# Surrogate-model predictions for possibly hypothetical materials (not calculations)

[ML-DFT-r2SCAN] Sc3Pd4Si4 in Immm: ε″ (interband, 1.5 eV) = 21.0
[ML-DFT-r2SCAN] Bi3AsSe2 in Immm: ε″ (interband, 1.5 eV) = 26.4
[ML-DFT-r2SCAN] Rh4Pt5Sc2Mg5 in Immm: ε″ (interband, 1.5 eV) = 28.5
[ML-DFT-r2SCAN] MgPu in P4/mmm: ε″ (interband, 1.5 eV) = 27.4
[ML-DFT-r2SCAN] Sc15TaC2N5 in C2/m: ε″ (interband, 1.5 eV) = 15.9
[ML-DFT-r2SCAN] Ca2Pd4Al3Ga in P-4m2: ε″ (interband, 1.5 eV) = 17.6
[ML-DFT-r2SCAN] Y2F4ZnAl3 in P-4m2: ε″ (interband, 1.5 eV) = 13.1
[ML-DFT-r2SCAN] V3Zn2Rh in P4/mmm: ε″ (interband, 1.5 eV) = 32.4
[ML-DFT-r2SCAN] AgCu4Zn3Ca2 in Imma: ε″ (interband, 1.5 eV) = 16.1
[ML-DFT-r2SCAN] Ga4Zn2Ta in I4/mmm: ε″ (interband, 1.5 eV) = 13.0
[ML-DFT-r2SCAN] GaIn2Ba5 in Pbam: ε″ (interband, 1.5 eV) = 18.1
[ML-DFT-r2SCAN] AlSc2 in P6/mmm: ε″ (interband, 1.5 eV) = 24.4